Surrogate-model predictions.

We ran ML-r2SCAN+rVV10 on MoSi₂ (101) (molybdenum disilicide structure) with a Fe (110) overlayer (remark: this method failed a lab check) and found that its work of separation W_sep is 4.28 J m-2.
We ran ML-r2SCAN+D3 on melt-quenched amorphous Ge₂₈As₅Te₇Se₆₀ (at.%) (remark: a learned potential made the glass) and found that its formation energy is -0.13 eV/atom.